Surrogate-model predictions

ML-predicted r²SCAN+rVV10 predicts that P4/mmm BaNb7O9(001) on I-43m Li3NbO4(100) (remark: this method failed a lab check: work of separation) has a work of separation of 1.59 J/m².

ML-predicted r²SCAN+rVV10 gives VB2(10-11) on K2O(111) (remark: this method failed a lab check: work of separation) a work of separation of 0.68 J/m².

ML-predicted r²SCAN+rVV10 predicts that Pm-3m HfRu(110) on P63/mmc Mo2GaC(10-10) has a work of separation of 2.75 J/m².

ML-predicted r²SCAN+rVV10 predicts that I4/mcm Ta5Si3(101) on R-3c InF3(01-12) (remark: this method failed a lab check: work of separation) has a work of separation of 2 J/m².

ML-predicted r²SCAN+rVV10 predicts that MoP2(010) on ZnO(10-10) (remark: this method failed a lab check: work of separation) has a work of separation of 1.38 J/m².

ML-predicted r²SCAN+rVV10 gives Pd20Te7(01-12) on NdS2(100) (remark: this method failed a lab check: work of separation) a work of separation of 1.23 J/m².

ML-predicted r²SCAN+rVV10 predicts that a CuZn(110) coating on W2C(101) (ζ-Fe2N structure) (remark: this method has passed no lab check, and failed one on pairs that react) has a work of separation of 3.05 J/m².

ML-predicted r²SCAN+rVV10 predicts that Ni3P(110) on Cs2S3(110) (remark: this method failed a lab check: work of separation) has a work of separation of 0.65 J/m².

ML-predicted r²SCAN+rVV10 predicts that P4/mbm V3B2(110) on I41/amd MoB(001) has a work of separation of 6 J/m².

ML-predicted r²SCAN+rVV10 gives LiTa3O8(110) on LiNbO2(0001) a work of separation of 0.84 J/m².

ML-predicted r²SCAN+rVV10 gives CdCl2(0001) on La3TaO7(110) a work of separation of 0.53 J/m².

ML-predicted r²SCAN+rVV10 predicts that TmIn3(110) on TaSi2(10-11) has a work of separation of 2.41 J/m².

ML-predicted r²SCAN+rVV10 gives Cr2AlC(0001) on LaInO3(110) (remark: this method failed a lab check: work of separation) a work of separation of 2.95 J/m².

ML-predicted r²SCAN+rVV10 predicts that I4/mmm ZrH2(112) on P63/m Nb3S4(10-10) has a work of separation of 2.56 J/m².

ML-predicted r²SCAN+rVV10 gives Sn(100) on CuAlS2(101) (remark: this method failed a lab check: work of separation) a work of separation of 0.53 J/m².

ML-predicted r²SCAN+rVV10 gives Th2N2Te(103) on SiC(110) (F-43m) a work of separation of 2.07 J/m².